Surrogate-model predictions

tetragonal SnO2 (110)/tetragonal Ba2ZnN2 (001) junction by surrogate r²SCAN+rVV10 => ideal work of separation 1.36 J/m²
monoclinic CuAl (001)/tetragonal PbTiO3 (100) junction by surrogate r²SCAN+rVV10 (remark: this method failed a lab check: work of separation) => ideal work of separation 2.17 J/m²
Cu3Au-type VIr3 (111)/monoclinic InTaO4 (010) junction by surrogate r²SCAN+rVV10 (remark: this method failed a lab check: work of separation) => ideal work of separation 1.99 J/m²
interface between Fe (110) and SrO (110) by surrogate r²SCAN+rVV10 (remark: this method failed a lab check: a work of adhesion's change between two substrates) => ideal work of separation 1.51 J/m²
tetragonal Mo5Ge3 (110)/orthorhombic Sn2S3 (001) junction by surrogate r²SCAN+rVV10 (remark: this method failed a lab check: work of separation) => ideal work of separation 1.88 J/m²
orthorhombic Cu2GeTe3 (101)/FeSi-type PdGa (111) junction by surrogate r²SCAN+rVV10 => ideal work of separation 2.03 J/m²
orthorhombic Sr2SnS4 (100)/monoclinic InTaO4 (110) junction by surrogate r²SCAN+rVV10 => ideal work of separation 1 J/m²
tetragonal SrGa4 (112)/monoclinic BiSe2 (100) junction by surrogate r²SCAN+rVV10 (remark: this method failed a lab check: work of separation) => ideal work of separation 1.06 J/m²
TiAl3-type NbGa3 (001)/rock-salt ThGe (100) junction by surrogate r²SCAN+rVV10 => ideal work of separation 2.28 J/m²
cubic YPt3 (110)/tetragonal AuI (001) junction by surrogate r²SCAN+rVV10 (remark: this method failed a lab check: work of separation) => ideal work of separation 1.06 J/m²
interface between Al (001) and Ta2Si (101) by surrogate r²SCAN+rVV10 (remark: this method has passed no lab check, and failed one on pairs that react) => ideal work of separation 3.16 J/m²
P6422 TaSi2(10-10) on R-3c IrF3(10-11) by surrogate r²SCAN+rVV10 (remark: this method failed a lab check: work of separation) => ideal work of separation 3.74 J/m²
α-Ga (111)/orthorhombic PtGe (001) junction by surrogate r²SCAN+rVV10 => ideal work of separation 1.87 J/m²
CrSi2-type TaGe2 (0001)/δ-TaNi3 (001) junction by surrogate r²SCAN+rVV10 => ideal work of separation 4.35 J/m²
cubic CoSi2 (111)/hexagonal La (0001) junction by surrogate r²SCAN+rVV10 => ideal work of separation 3.66 J/m²
cubic SrPd2 (100)/MgCu2-type HfMo2 (110) junction by surrogate r²SCAN+rVV10 => ideal work of separation 3.28 J/m²